Surrogate-model predictions.

Q: What does ML-r2SCAN+rVV10 give for AlBaSiZr (space group Cmmm)?
A: The mean interband ε″ (800–2500 nm) is 19.

Task: estimate the ML-r2SCAN meta-GGA result for Mn2TiCd4 (space group Cmmm).
Answer: smallest principal plasma frequency 3.2 eV

Q: What does ML-r2SCAN+U shifted to the HSE06 gap give for NO4Zn2 (space group P4_122)?
A: The real part of the refractive index at 589 nm with the electric field perpendicular to c is 2.0.

Task: estimate the ML-r2SCAN with HSE06 band edges result for interstitial O in Ba2Sr2BeO5 (space group P212121) (in the growth that favours it most) (remark: further charges may be stable).
Answer: formation energy E_f of the defect with charge +1 for a Fermi level at the top of the valence band 0.9 eV